Machine-learning estimates, not calculations

[ML-predicted r2SCAN+rVV10] CaCrO4(100) grown on V2O5(001): work per unit area to separate the interface into two free surfaces = 0.43 J m⁻²
[ML-predicted r2SCAN+rVV10] tetragonal MoO2(001) grown on Ta2Se3(10-1): work per unit area to separate the interface into two free surfaces = 1.08 J m⁻²
[ML-predicted r2SCAN+rVV10] MgCO3(10-14) grown on MgTe(10-10): work per unit area to separate the interface into two free surfaces = 0.63 J m⁻²
[ML-predicted r2SCAN+rVV10] Pm-3m LaSn3(100) on Pm-3m Ti3AlC(100): work per unit area to separate the interface into two free surfaces = 2.31 J m⁻²
[ML-predicted r2SCAN+rVV10] Al3Sc(111) on PbWO4(101) (scheelite structure) (remark: this method failed a lab check: a work of adhesion's change between two substrates): reversible work per unit area to separate the interface into two free surfaces = 0.74 J m⁻²
[ML-predicted r2SCAN+rVV10] monoclinic ZrO2(110) grown on Rb2HgO2(101): work per unit area to separate the interface into two free surfaces = 1.12 J m⁻²
[ML-predicted r2SCAN+rVV10] Ti3Ge(110) grown on K2PdCl4(100) (remark: this method failed a lab check: work of separation): work per unit area to separate the interface into two free surfaces = 1.31 J m⁻²
[ML-predicted r2SCAN+rVV10] TiSi2(010) [Cmcm] grown on ScAl3(100): work per unit area to separate the interface into two free surfaces = 2.86 J m⁻²
[ML-predicted r2SCAN+rVV10] Pbam Ca2SnO4(010) on Cmcm CsCuO(110): work per unit area to separate the interface into two free surfaces = 1.02 J m⁻²
[ML-predicted r2SCAN+rVV10] TaSi2(0001) grown on trigonal GeO2(10-11) (remark: this method failed a lab check: work of separation): work per unit area to separate the interface into two free surfaces = 2.37 J m⁻²
[ML-predicted r2SCAN+rVV10] Pt(100) grown on CuSbS2(001) (remark: this method failed a lab check: work of separation): work per unit area to separate the interface into two free surfaces = 2.31 J m⁻²
[ML-predicted r2SCAN+rVV10] Fm-3m CaO(100) on Pna21 CdP2(100): work per unit area to separate the interface into two free surfaces = 0.56 J m⁻²
[ML-predicted r2SCAN+rVV10] In2S3(001) grown on KF(100): work per unit area to separate the interface into two free surfaces = 0.48 J m⁻²
[ML-predicted r2SCAN+rVV10] Sr2NBr(10-14) grown on InS(010): work per unit area to separate the interface into two free surfaces = 1.08 J m⁻²
[ML-predicted r2SCAN+rVV10] MgB2(0001) grown on Hf5Si3(10-10): work per unit area to separate the interface into two free surfaces = 5.29 J m⁻²
[ML-predicted r2SCAN+rVV10] YZn(111) grown on Cu2CdSnTe4(001) (remark: this method failed a lab check: work of separation): work per unit area to separate the interface into two free surfaces = 2.37 J m⁻²
[ML-predicted r2SCAN+rVV10] In(001) grown on hexagonal Co(10-11): work per unit area to separate the interface into two free surfaces = 2.37 J m⁻²
[ML-predicted r2SCAN+rVV10] Zr2Se(010) grown on DyH2(111): work per unit area to separate the interface into two free surfaces = 1.76 J m⁻²
[ML-predicted r2SCAN+rVV10] AlB2(0001) grown on 6H SiC(10-10) (remark: this method failed a lab check: work of separation): work per unit area to separate the interface into two free surfaces = 3.6 J m⁻²
[ML-predicted r2SCAN+rVV10] CuAl2(110) grown on ZrSiSe(001): work per unit area to separate the interface into two free surfaces = 0.64 J m⁻²
[ML-predicted r2SCAN+rVV10] Nb(110) grown on CuAl2(101): work per unit area to separate the interface into two free surfaces = 3.44 J m⁻²
[ML-predicted r2SCAN+rVV10] Imm2 Cu2SnTe3(010) on F-43m AlSb(110) (remark: this method failed a lab check: work of separation): work per unit area to separate the interface into two free surfaces = 1.11 J m⁻²
[ML-predicted r2SCAN+rVV10] hexagonal Co(0001) grown on Na3Sb(10-10) (remark: this method failed a lab check: work of separation): work per unit area to separate the interface into two free surfaces = 1.13 J m⁻²
[ML-predicted r2SCAN+rVV10] Fddd Ag2SO4(011) on P-4m2 Si3Ge(110) [diamond structure (100)]: work per unit area to separate the interface into two free surfaces = 1.84 J m⁻²